Estimated by a model fitted to DFT

## α-Al2O3, W_Al substitutional defect as a nearest neighbour of Ga substituting for O
ML-estimated HSE06 results
binding energy evaluated at the conduction band's bottom: 0.66 eV

## monoclinic ZrO2, C_Zr substitution paired with P on the Zr site
surrogate HSE06 results
defect-pair binding energy for C_Zr(-2) + P_Zr(-1) → C_Zr–P_Zr(-3): 1.48 eV

## beta-Ga2O3 (C2/m), Mg_Ga substitution next to Na substituting for Ga
surrogate HSE06 results
binding energy (positive if they attract) (Fermi level at the host's own trapped hole's level): 0.74 eV

## polar orthorhombic HfO2, Sc occupying one Hf site directly beside the K_i defect
surrogate HSE06 results
binding energy (positive if they attract) (Sc_Hf(-1) + K_i(+1) → Sc_Hf–K_i(0)): 0.49 eV

## cubic BN, nearest-neighbour configuration of Zr substituting for B and O occupying one N site
ML-HSE06 results
binding energy (positive if they attract) (Fermi level at the conduction band's bottom): 3.22 eV

## cubic diamond (C), nearest-neighbour pair of the O_i defect and Be at an interstitial site
surrogate HSE06 results
neutral complex dissociation energy: 1.91 eV

## wurtzite ZnO (P63mc), 1NN complex of C substituting for O with a single Zn interstitial
ML-predicted HSE06 results
binding energy, neutral complex from neutral partners: 2.67 eV

## wurtzite AlN, nearest-neighbor pair of a missing Al atom and substitutional Sr on the Al sublattice
ML-estimated HSE06 results
fixed-charge binding energy for Sr_Al(-1) + v_Al(0) → Sr_Al–v_Al(-1): 1.2 eV

## 3C-SiC, S at a site normally held by C directly beside O occupying one Si site
ML-estimated HSE06 results
binding energy (positive if they attract) (O_Si(0) + S_C(+2) + e⁻ → O_Si–S_C(+1)): 2.29 eV

## zinc-blende CdTe, As on Te's site next to W on Cd's site
ML-HSE06 results
binding energy at E_F = mid-gap: 0.85 eV

## bulk 2H-MoS2, W at a site normally held by Mo adjacent to one Te atom in place of a host S atom
ML-predicted HSE06 results
energy gain upon Te_S(0) + W_Mo(0) → Te_S–W_Mo(0): -0.04 eV

## β-Si3N4, C at a site normally held by N adjacent to Zr substituting for Si
surrogate HSE06 results
energy gain upon C_N(-1) + Zr_Si(0) → C_N–Zr_Si(-1): -0.25 eV

## wurtzite GaN (P63mc), Ta_Ga-V_Ga complex
estimated HSE06 results
energy gain upon Ta_Ga(+2) + v_Ga(-3) → Ta_Ga–v_Ga(-1): 3.41 eV

## silicon, first-neighbour pair formed by the V_Si defect and Ge on the Si sublattice
ML-estimated HSE06 results
pair binding energy (Ge_Si(0) + v_Si(0) → Ge_Si–v_Si(0)): 0.43 eV

## zinc-blende InP, Nb at an In site paired with an extra, interstitial Ni atom
surrogate HSE06 results
energy released by the reaction Nb_In(+2) + Ni_i(0) → Nb_In–Ni_i(+2): 0.14 eV

## bixbyite In2O3, Ba_In-Fe_In pair
ML-estimated HSE06 results
binding energy with pair and constituents neutral: 0.7 eV